# Approximate values from a learned model for possibly hypothetical materials (not simulated directly)

Compound  Symmetry  System  Method  Remark  Result
AgScSe₂  I4̄2d  Se-site vacancy, in the growth environment that most promotes this defect  ML-r2SCAN with HSE06 band edges  further charges may be stable  formation energy with Fermi level in mid gap 2.77 eV
aluminium tantalate  C2/m  H in an interstitial position  an ML model of the study of a defect (r2SCAN, against HSE06's band edges)  further charges may be stable  defect's formation energy in mid-gap, under the growth that favours it 0.45 eV
ordered Mg₀.₅Zn₀.₅Se  R3m  O-for-Se substitution, in the growth environment that most promotes this defect  ML-r2SCAN+rVV10 with HSE06 band edges  further charges may be stable  formation energy with Fermi level in mid gap 1.16 eV
zinc orthosilicate  I4̄2d  Al-for-Zn substitution, in the growth environment that most promotes this defect  ML-r2SCAN with HSE06 band edges  further charges may be stable  formation energy with Fermi level in mid gap -0.53 eV
AGS  I4̄2d  Ga-site vacancy, in the growth environment that most promotes this defect  ML-r2SCAN+rVV10 with HSE06 band edges  further charges may be stable  formation energy with Fermi level in mid gap 2.13 eV
MgCd3Se4  P-43m  Li on Mg's site, in the growth that favours it most  ML-r2SCAN+rVV10 with HSE06 band edges  further charges may be stable  formation energy with Fermi level in mid gap 0.35 eV
Al₃AsP₂  P31m  Li-for-P substitution, in the growth environment that most promotes this defect  ML-r2SCAN with HSE06 band edges  further charges may be stable  formation energy with Fermi level in mid gap 2.42 eV
Mg₂HgZnS₄  I4̄2m  antisite Hg on the Zn sublattice, in the growth environment that most promotes this defect  ML-r2SCAN with HSE06 band edges  further charges may be stable  formation energy with Fermi level in mid gap 0.10 eV
Ba₂VSe₃F₂  Pnma  S-for-F substitution  an ML model of the study of a defect (r2SCAN+rVV10, against HSE06's band edges)  further charges may be stable  defect's formation energy in mid-gap, under the growth that favours it 1.46 eV
RuSb2  Pnnm  Hg on Sb's site, in the growth that favours it most  ML-r2SCAN with HSE06 band edges  further charges may be stable  formation energy with Fermi level in mid gap 1.27 eV
Zn₃BeO₄  Pmn2₁  Li-for-Be substitution, in the growth environment that most promotes this defect  ML-r2SCAN with HSE06 band edges  further charges may be stable  formation energy with Fermi level in mid gap 0.67 eV
o-phosphorus(V) oxide  -  Li in an interstitial position, in the growth environment that most promotes this defect  ML-r2SCAN with HSE06 band edges  further charges may be stable  formation energy with Fermi level in mid gap 0.65 eV
RhSbAs  P21/c  O on As's site, in the growth that favours it most  ML-r2SCAN with HSE06 band edges  further charges may be stable  formation energy with Fermi level in mid gap 2.19 eV
RuIn₃  P4₂/mnm  Mg-for-In substitution, in the growth environment that most promotes this defect  ML-r2SCAN with HSE06 band edges  further charges may be stable  formation energy with Fermi level in mid gap 0.55 eV
Rb2Li14Pb3O14  Immm  Br on O's site, in the growth that favours it most  ML-r2SCAN with HSE06 band edges  further charges may be stable  formation energy with Fermi level in mid gap 1.80 eV
BiSb₇Te₁₂  C2/m  H in an interstitial position  an ML model of the study of a defect (r2SCAN+rVV10, against HSE06's band edges)  further charges may be stable  defect's formation energy in mid-gap, under the growth that favours it 1.66 eV
NaLiPaS₃  P2₁/m  antisite Na on the Li sublattice, in the growth environment that most promotes this defect  ML-r2SCAN+rVV10 with HSE06 band edges  further charges may be stable  formation energy with Fermi level in mid gap 0.23 eV
lutetium orthotantalate  P2/c  Zr-for-Ta substitution  an ML model of the study of a defect (r2SCAN, against HSE06's band edges, with one trapped carrier's self-interaction removed)  further charges may be stable  defect's formation energy in mid-gap, under the growth that favours it -0.12 eV
CaB₄Se₇  Pmn2₁  antisite Se on the Ca sublattice, in the growth environment that most promotes this defect  ML-r2SCAN+rVV10 with HSE06 band edges  further charges may be stable  formation energy with Fermi level in mid gap 1.11 eV
Ba₃Zn₂O₅  P1̄  O-site vacancy, in the growth environment that most promotes this defect  ML-r2SCAN with HSE06 band edges  further charges may be stable  formation energy with Fermi level in mid gap 0.56 eV
ordered Cd₀.₅Zn₀.₅Se  Pmn2₁  Ga-for-Cd substitution, in the growth environment that most promotes this defect  ML-r2SCAN+rVV10 with HSE06 band edges  further charges may be stable  formation energy with Fermi level in mid gap -0.18 eV
Bi₁₀Mo₃O₂₄  C2  S in an interstitial position, in the growth environment that most promotes this defect  ML-r2SCAN with HSE06 band edges  further charges may be stable  formation energy with Fermi level in mid gap 1.80 eV
CuAuIn₂Te₄  Fmm2  Te interstitial, in the growth environment that most promotes this defect  ML-r2SCAN with HSE06 band edges  further charges may be stable  formation energy with Fermi level in mid gap 1.50 eV
Pb2Ge3O8  C2/m  interstitial Pb, in the growth that favours it most  ML-r2SCAN with HSE06 band edges  further charges may be stable  formation energy with Fermi level in mid gap 3.10 eV
MgCd₂Se₂S  Cmc2₁  H in an interstitial position, in the growth environment that most promotes this defect  ML-r2SCAN+rVV10 with HSE06 band edges  further charges may be stable  formation energy with Fermi level in mid gap 1.49 eV
ZnIn₂SnP₄  I4̄2m  Ni in an interstitial position, in the growth environment that most promotes this defect  ML-r2SCAN with HSE06 band edges  further charges may be stable  formation energy with Fermi level in mid gap 1.90 eV
YTiO₃Br  C2/m  Ti interstitial, in the growth environment that most promotes this defect  ML-r2SCAN with HSE06 band edges  further charges may be stable  formation energy with Fermi level in mid gap -1.96 eV
Ba2CeCu2S5  C2/m  Ba on Ce's site, in the growth that favours it most  ML-r2SCAN with HSE06 band edges  further charges may be stable  formation energy with Fermi level in mid gap 1.77 eV
MgSnAs₂  I4̄2d  Tl-for-Mg substitution, in the growth environment that most promotes this defect  ML-r2SCAN+rVV10 with HSE06 band edges  further charges may be stable  formation energy with Fermi level in mid gap 0.23 eV
K₆HgS₄  P6₃mc  P-for-S substitution  an ML model of the study of a defect (r2SCAN+rVV10, against HSE06's band edges)  further charges may be stable  defect's formation energy in mid-gap, under the growth that favours it 1.91 eV
Ca₂Ga(CN₂)₂N  Cm  Si-for-Ca substitution, in the growth environment that most promotes this defect  ML-r2SCAN with HSE06 band edges  further charges may be stable  formation energy with Fermi level in mid gap 3.14 eV
BeCd2Se2S  Cmc21  interstitial H, in the growth that favours it most  ML-r2SCAN+rVV10 with HSE06 band edges  further charges may be stable  formation energy with Fermi level in mid gap 1.75 eV